A fitted model's guesses for real and hypothetical materials (not first-principles results)

Compound	Theory	Remark	E-modulus [GPa]
amorphous Zn66Hf15Zr12In7 oxide	ML-r2SCAN+rVV10	a learned potential made the glass	106